Estimates, from a fitted model

Importantly, the ML-estimated Debye characteristic temperature of SrZn3As2SeO11 is 444 kelvins.

Importantly, the ML-estimated energy gap of Sr3Rh2F12 (strontium rhodium fluoride) [P4/mbm] is 3.6 eV.

Importantly, the ML-estimated Debye characteristic temperature of Mo3As7P is 319 kelvins.

Importantly, the ML-estimated elastic modulus of intermetallic LaCo2 is 67 GPa.

Importantly, the ML-estimated stiffness coefficient C13 of Pr4Ni5O11 is 110 GPa.

Importantly, the ML-estimated formation enthalpy of sulfur tetrabromide is -0.20 eV/atom.

Importantly, the ML-estimated energy gap of Sr2ZnSeO6 [P21/c] is 3.5 eV.

Importantly, the ML-estimated direct gap of Al1.02In1.862B0.098P4Ga1.02 is 1.6 eV.